{"compound": "C₆H₁₀Y₈O₅", "space_group": "P1̄", "method": "ML-r2SCAN+rVV10", "hole effective mass mp* [m₀]": 2.43}
{"compound": "LaY₃O₆", "space_group": "P1", "method": "ML-DFT (r2SCAN)", "static relative permittivity": 15.2}
{"compound": "Ba2B5O9Cl", "space_group": "Pnn2", "method": "ML-DFT (r2SCAN)", "electron band mass [m₀]": 0.64}
{"compound": "ordered In₀.₇₅Ga₀.₂₅P", "space_group": "P4̄3m", "method": "ML-r2SCAN+rVV10", "bulk modulus [GPa]": 74}
{"compound": "amorphous Sb22Si17S53Se8", "method": "ML-hybrid DFT (HSE06)", "remark": "a learned potential made the glass", "predicted electronic band gap ignoring tail states [eV]": 2.70}
{"compound": "In₀.₅Al₀.₅As₀.₃₁₂₅P₀.₆₈₇₅/AlSb on a (001) GaAs substrate", "method": "ML-HSE06+SOC", "remark": "this method failed a lab check", "conduction-band edge of the second layer above that of the first layer [eV]": -0.22}
{"compound": "crystalline Tc₃Al gate on amorphous ZrO₂", "method": "ML-DFT (r2SCAN)", "remark": "a learned potential made the glass; this method failed a lab check", "effective work function (EWF) [eV]": 4.16}
{"compound": "amorphous Zr₀.₈Al₀.₂O₁.₉–AlGaAs₂ interface", "method": "ML-r2SCAN with hybrid band edges", "remark": "a learned potential made the glass; this method failed a lab check", "conduction-band edge of the insulator above that of the semiconductor [eV]": 0.96}
{"compound": "cubic SiGe(110)/orthorhombic ZnGeN₂(010) interface", "method": "ML-r2SCAN+rVV10", "remark": "this method failed a lab check", "work of separation (WoS) [J m-2]": 2.33}
{"compound": "Rb2MnW3O12", "space_group": "R-3m", "method": "ML-hybrid DFT (HSE06)", "predicted band gap [eV]": 2.87}
{"compound": "ScZn2Pt", "space_group": "Cmcm", "method": "ML-DFT (r2SCAN)", "bulk modulus [GPa]": 119}
{"compound": "Ce₄ThO₁₀", "space_group": "I4/m", "method": "ML-DFT (r2SCAN)", "electron band mass [m₀]": 17.1}